These calculated values have been blurred a little, so none is exact

Within approximate r2SCAN, the Au interstitial with charge +1 in WSe2 (bulk 2H) (remark: r2SCAN's barrier changed by -0.12 eV from the smaller supercell to the larger, so it may not be converged in the cell's size) is found to have a long-range migration barrier (within the (0 0 1) plane) of 0.19 eV.